Estimated by a model fitted to DFT

compound	symmetry	case	method	remark	result
monoclinic gallium oxide	-	lanthanum–chromium complex (La_{Ga}–Crᵢ)	surrogate HSE06	-	binding energy of the complex (positive = bound) for neutral pair from neutral constituents 0.21 eV
bixbyite yttrium oxide	-	arsenic–indium complex (AsO–InY)	surrogate HSE06	-	binding energy of the complex (positive = bound) for (As_{O}–In_{Y})⁺² formed from As_{O}⁺² + In_{Y}⁰ 0.95 eV
ZnS	F-43m	Sr migration by the vacancy mechanism, zinc-blende, on Zn's site, paired with a vacancy of Zn, charge -2	ML-predicted r2SCAN	-	migration barrier 1.87 eV
monoclinic ZrO2	P21/c	Hf on Zr's site next to interstitial Ni	estimated HSE06	shallow levels aren't counted	(+2/+3) level relative to the valence band maximum 0.85 eV